Estimates for ideal, clean interfaces

compound & theory & remark & work of separation [J/m²] \\
\hline
film of cubic AuZn (100) on monoclinic InTaO$_{4}$ (010) & ML-r2SCAN+rVV10 & this method failed a lab check: work of separation & 1.6 \\
film of cubic Fe$_{4}$N (110) on tetragonal Co$_{2}$B (211) & ML-r2SCAN+rVV10 & - & 4.7 \\
I4/mmm PbF4(001) on P63/mmc LaSeF(10-10) & ML-r2SCAN+rVV10 & - & 1.3 \\
film of triclinic Bi$_{4}$O$_{7}$ (010) on orthorhombic Ag$_{3}$AsS$_{4}$ (010) & ML-r2SCAN+rVV10 & - & 0.4 \\
film of tetragonal Zr$_{2}$Ni (211) on hexagonal NbN (10$\bar{1}$0) & ML-r2SCAN+rVV10 & - & 4.1 \\
film of cubic Nb (100) on hexagonal WS$_{2}$ (0001) & ML-r2SCAN+rVV10 & this method failed a lab check: work of separation & 1.8 \\
La (001)/Nb$_{2}$C (0001) (anti-CdI2 type) & ML-r2SCAN+rVV10 & this method has passed no lab check, and failed one on pairs that react & 2.9 \\
film of cubic RuAl (111) on tetragonal NbGa$_{3}$ (001) & ML-r2SCAN+rVV10 & - & 4.2 \\